Surrogate-model predictions

polar orthorhombic HfO2, Re_Hf-Ti_Hf complex by ML-HSE06 => binding energy (positive if they attract) (Re_Hf(+1) + Ti_Hf(0) → Re_Hf–Ti_Hf(+1)) 0.12 eV